Rough figures, taken from calculations and perturbed at random

4H-SiC [P63mc], nitrogen interstitial neighboring an arsenic substitutional on silicon by approximate hybrid DFT (HSE06) → E(+1/0) - E_VBM 1.42 eV
InGaZnO4 [P2/m], missing gallium atom neighboring a nitrogen substitutional on oxygen, an ordered alloy by approximate hybrid DFT (HSE06) (remark: the host may rearrange around N_O–v_Ga(+1); the host may rearrange around N_O–v_Ga(0)) → E(+1/0) - E_VBM 2.23 eV
wurtzite AlN [P63mc], Sc on Al's site next to interstitial N by approximate hybrid DFT (HSE06) → E(+2/+1) - E_VBM 0.37 eV
cubic Y2O3, silicon substitutional on yttrium neighboring a calcium substitutional on yttrium by approximate hybrid DFT (HSE06) → E(0/−2) - E_VBM 5.14 eV
wurtzite GaN [P63mc], fluorine interstitial neighboring a scandium substitutional on gallium by approximate hybrid DFT (HSE06) (remark: Sc_Ga–F_i(+1) can rearrange into a lower defect; Sc_Ga–F_i can rearrange into a lower defect; the host may rearrange around Sc_Ga–F_i(+1)) → E(+1/−1) - E_VBM 0.85 eV
cubic Sc2O3, magnesium substitutional on scandium neighboring a magnesium substitutional on scandium by approximate hybrid DFT (HSE06) → E(0/−2) - E_VBM 1.49 eV
corundum (Al2O3), lanthanum substitutional on aluminum by approximate hybrid DFT (HSE06) → E(+2/+1) - E_VBM -0.28 eV
ferroelectric orthorhombic HfO2, missing hafnium atom neighboring a titanium substitutional on hafnium by approximate hybrid DFT (HSE06) (remark: Ti_Hf–v_Hf(-4) may not be converged; Ti_Hf–v_Hf(-5) may not be converged; Ti_Hf–v_Hf can rearrange into a lower defect) → E(−4/−5) - E_VBM 4.52 eV
rutile SnO2 [P42/mnm], aluminum substitutional on tin by approximate hybrid DFT (HSE06) → E(+1/0) - E_VBM -0.04 eV
monoclinic ZrO2 [P21/c], fluorine interstitial neighboring a germanium substitutional on zirconium by approximate hybrid DFT (HSE06) (remark: Ge_Zr–F_i can rearrange into a lower defect) → E(0/−1) - E_VBM 1.6 eV